ML-r2SCAN gives Zn2W [Pnma] a mean linear thermal expansion at 300 K of 11 ppm/K.

ML-r2SCAN+rVV10 gives the NbSe2–1L HfSe2 interface a unrelaxed work of separation of 0.3 J/m².

ML-r2SCAN with HSE06's shift predicts that amorphous Hf-La-Ta-Sr-O (cation ratio Hf:La:Ta:Sr = 51:21:17:11) (remark: a learned potential made the glass; this method failed a lab check) has a predicted Tauc gap of 5.2 eV.

ML-PBEsol gives FeGe53 [F-43m] an energy of formation of 0.1 eV/atom.

ML-r2SCAN predicts that a (10-11)-oriented surface of Re4CrN3 [P-6m2] has a work function of 5.0 eV.

ML-r2SCAN+rVV10 gives a (01-1)-oriented surface of C2H4CaN8O2 [P-1] (from the bulk band edges) an ionization energy of 6.6 eV.

ML-r2SCAN gives a (114)-oriented surface of ZrCu3Ir4 [I4/mmm] a work function of 4.9 eV.

ML-r2SCAN predicts that Cd2MgSeS2 [Cc] has a predicted band gap of 2.1 eV.

ML-r2SCAN+rVV10 predicts that the interface between K (110) and ScPO4 (100) (remark: this method failed a lab check) has a work of separation of 0.5 J/m².

ML-r2SCAN predicts that amorphous nickel-zirconium-silicon-phosphorus (33 at.% Ni, 26 at.% Zr, 23 at.% Si and 18 at.% P) (remark: a learned potential made the glass) has a formation energy of -0.8 eV/atom.

ML-r2SCAN with HSE06's shift predicts that amorphous La74Cu13Al13 oxide (remark: a learned potential made the glass; this method failed a lab check) has a predicted Tauc gap of 4.3 eV.

ML-r2SCAN gives a crystalline Zr3TaN4 electrode on a-HfO2 (remark: a learned potential made the glass; this method failed a lab check) an effective work function of 4.5 eV.